A fitted model's guesses for real and hypothetical materials (not first-principles results).

When Ca9Zn2Cu4O24 [P1] is calculated with ML-r2SCAN+U and HSE06, the static relative permittivity is 13.3. We ran ML-r2SCAN+rVV10 on Mg10Hg4SnSe16 [Imm2] and found that its static relative permittivity is 10.0. We ran ML-r2SCAN and r2SCAN+rVV10 on LaSiTe3 [R-3] and found that its static relative permittivity is 12.2. We ran ML-r2SCAN and r2SCAN+rVV10 on Ba3Bi2O2S4 [R-3m] and found that its static relative permittivity is 38.3. When Sc2SnO5 [Cmc2_1] is calculated with ML-r2SCAN meta-GGA, the static relative permittivity is 11.8. We ran ML-r2SCAN+rVV10 on NaVCl6 [C2/c] and found that its static relative permittivity is 15.6. When CsAgUS3 [Cmcm] is calculated with ML-r2SCAN meta-GGA, the static relative permittivity is 12.4. We ran ML-r2SCAN meta-GGA on Li4Sn3O8 [P4_132] and found that its static relative permittivity is 11.4. We ran ML-PBE0 on RuZrO4 [I4_1/a] and found that its static relative permittivity is 36.9. When NaAl7ON7H [C2/m] is calculated with ML-r2SCAN meta-GGA, the static relative permittivity is 9.1. We ran ML-r2SCAN and r2SCAN+rVV10 on Li12ZnCd7Si4As4 [P-4m2] and found that its static relative permittivity is 23.8. When Tm2MoO6 [C2/c] is calculated with ML-r2SCAN meta-GGA, the static relative permittivity is 17.5. When C8H16O4 [I4] is calculated with ML-r2SCAN meta-GGA, the static relative permittivity is 3.62. When CdAl2TeSe3 [P1] is calculated with ML-r2SCAN and r2SCAN+rVV10, the static relative permittivity is 8.8. We ran ML-r2SCAN meta-GGA on Mn4MoWO9 [P2_1/c] and found that its static relative permittivity is 29.1. We ran ML-r2SCAN+U and HSE06 on ZrSnB9Sb3O22 [P31m] and found that its static relative permittivity is 10.6.